Estimates from a network trained on simulations for materials that may not exist (not calculations).

[ML-r2SCAN+rVV10] La2SiAt2 (P-3m1): shear modulus = 14 GPa
[ML-r2SCAN+rVV10] SiP2S6 (2L) (remark: this method failed a lab check): work of separation = 0.26 J/m²
[ML-DFT-r2SCAN] In (I4_1/amd), Nb at infinite dilution: heat of solution from its element = 1.3 eV
[ML-DFT-r2SCAN] Ge1 Ni2 Zr1 (Pnma): shear modulus = 68 GPa
[ML-DFT-r2SCAN] O8 P2 U1 (C2/m): hole mass = 6 m_e
[ML-HSE06+SOC] AlxGa1−xN (x = 0.375)/MgxZn1−xO (x = 0.1875) heterojunction, pseudomorphic on ZnO(10−10) (remark: this method failed a lab check): electron barrier from the first layer into the second = -0.4 eV
[ML-r2SCAN+rVV10] H14 Mo11 N2 O3 (Fdd2): estimated band gap = 0.0 eV
[ML-r2SCAN+rVV10 with HSE06 band edges] Fm-3m RbF(100)/P2_1/m HfSe3(001) heterostructure: valence offset (film less substrate) = -1.9 eV
[ML-r2SCAN with HSE06's shift] amorphous 44.9B2O3·55.1WO3 (remark: a learned potential made the glass; this method failed a lab check): estimated Tauc gap = 4.3 eV
[ML-r2SCAN+rVV10] a-Hf0.81Ba0.14Al0.05O0.734N0.734 (remark: a learned potential made the glass): density = 8.9 g/cm³
[ML-DFT-r2SCAN] N1 Th2 (P-31m): estimated band gap = 0.0 eV
[ML-r2SCAN+rVV10] Cl1 S1 Tm1 (P2_1/c), temperature: 300: mean lattice thermal conductivity with one isotope of each element at 300 K by the Boltzmann equation in r2SCAN = 3.1 W/(m K)
[ML-r2SCAN+rVV10] Al3 Ge1 Sb3 Sn1 (R3m): mean electron mass = 0.21 electron masses
[ML-r2SCAN and r2SCAN+rVV10] I1 La1 Te1 (Pmmn): static permittivity = 10
[ML-DFT-HSE06] Cu1 Mo1 O4 (I4_1/a): estimated band gap = 3.2 eV
[ML-r2SCAN+rVV10] a-Ag5Ge6Te34Se55 (remark: a learned potential made the glass): Young's modulus = 19 GPa